Machine-learning estimates, not calculations

A nearest-neighbor C_O–Li_Si pair in low quartz (silica) was studied in surrogate HSE06, where its binding energy of the complex ((C_O–Li_Si)′′′ from C_O^× + Li_Si′′′, isolated defects minus complex) equals 0.01 eV.
Within estimated HSE06, a nearest-neighbor Na_Ga–Ti_Ga pair in wurtzite gallium nitride (remark: shallow levels aren't counted) is found to have a trap level Et − Ev (+/0) of 0.21 eV.
Within estimated HSE06, a nearest-neighbor Sn_Hf–C_i pair in monoclinic hafnium oxide (space group P21/c) is found to have a binding energy of the complex ((Sn_Hf–C_i)^× from Sn_Hf^× + C_i^×, isolated defects minus complex) of 0.42 eV.
Within estimated HSE06, a nearest-neighbor C_i–F_i pair in zinc blende gallium arsenide (space group F-43m) is found to have a binding energy of the complex (neutral pair from neutral constituents, isolated defects minus complex) of 1.23 eV.
A nearest-neighbor Mg_Si–F_i pair in 4H-silicon carbide (space group P63mc) was studied in estimated HSE06 (remark: shallow levels aren't counted), where its trap level Et − Ev (-/3-) equals 2.28 eV.
Within ML-predicted r2SCAN, titanium interstitial migration in zirconia (space group P42/nmc) (tetragonal, 2+ charge state) is found to have a migration barrier of 2.28 eV.
Within ML-estimated HSE06, interstitial Cu next to interstitial H in diamond cubic Si (space group Fd-3m) (remark: shallow levels aren't counted) is found to have a trap level Et − Ev (2+/0) of 0.04 eV.
Within ML-predicted r2SCAN, Sb migration by the vacancy mechanism in C (space group Fd-3m) (diamond-cubic, on C's site, paired with a vacancy of C, charge 0) is found to have a migration barrier of 10.32 eV.
Within ML-HSE06, a nearest-neighbor B_Zr–H_i pair in ordered Hf0.5Zr0.5O2 (space group Pc) (atomically ordered alloy) is found to have a binding energy of the complex ((B_Zr–H_i)^• from B_Zr^× + H_i^•, isolated defects minus complex) of 0.92 eV.
Within surrogate HSE06, a nearest-neighbor H_i–Mn_i pair in beta-gallium oxide (remark: shallow levels aren't counted) is found to have a trap level Et − Ev (3+/2+) of 2.18 eV.